# Neural-network predictions for known or invented materials

Crystal, Functional, Remark, Φ_Bn [eV]
"Fm-3m TiC(100) on Pbam PbZrO3(100), fit 4", ML-r2SCAN+rVV10 with HSE06 band edges, this method failed a lab check, 2.27
Fm-3m CoSi2(111) on C2/c Y2SiO5(20-1), ML-r2SCAN+rVV10 with HSE06 band edges, this method failed a lab check, 2.21